* In0.125Ga0.875P/In0.3125Al0.1875Ga0.5As0.5625P0.4375 on GaAs(001): ML-HSE06 + SOC (remark: this method failed a lab check) electron barrier from the first layer into the second 0.0 eV
* Ga$_{0.1875}$In$_{0.8125}$As–In$_{0.6875}$Al$_{0.3125}$As$_{0.625}$P$_{0.375}$ heterointerface, pseudomorphic on InP(001): ML-HSE06 + SOC (remark: this method failed a lab check) electron barrier from the first layer into the second 0.6 eV
* In$_{0.4375}$Al$_{0.5625}$As$_{0.75}$P$_{0.25}$–GaAs heterointerface, pseudomorphic on Hg$_{0.3125}$Mg$_{0.6875}$S(110): ML-HSE06 + SOC (remark: this method failed a lab check) electron barrier from the first layer into the second -0.4 eV
* Si–Al$_{0.6875}$In$_{0.3125}$P heterointerface, pseudomorphic on Si$_{0.5}$Ge$_{0.5}$(001): ML-HSE06 + SOC (remark: this method failed a lab check) electron barrier from the first layer into the second 0.4 eV